Estimates, from a fitted model

Y0.99Nd0.01VO4 is associated with an ML-estimated thermal conductivity λ of 6.7 W/(m K). For La3MnSb5, the room-temperature ML-estimated thermal conductivity λ is 15 W/m·K.